Learned estimates of DFT results for known or invented materials.

Ni alloyed with Bi (T = 450 K) by ML-r2SCAN -> Gibbs energy of GB segregation -1.16 eV
Al alloyed with H (T = 550 K) by ML-r2SCAN -> Gibbs energy of GB segregation -0.20 eV
Al alloyed with Cl (T = 650 K) by ML-r2SCAN -> Gibbs energy of GB segregation -1.41 eV
Al alloyed with Cl (T = 750 K) by ML-r2SCAN -> Gibbs energy of GB segregation -1.40 eV